Approximate values from a learned model for materials that may not exist.

According to ML-r2SCAN+U, monoclinic CaNdNiTaO₆ in P2₁ (remark: without LO-TO splitting) has a highest zone-center phonon frequency of 793 cm-1.
According to ML-DD-RSH-CAM, a substitutional N impurity at the O site in monoclinic Ge(SeO₃)₂ in P2₁/c (remark: further charges may be stable) has a transition level above valence band (0/-1) of 3.8 eV.
According to ML-r²SCAN, orthorhombic CuZnIn₂ in Amm2 has a shear modulus of 23 GPa.
According to ML-HSE, orthorhombic PrO(NO₃) in Aem2 (remark: 4f levels left out) has an estimated band gap of 4.6 eV.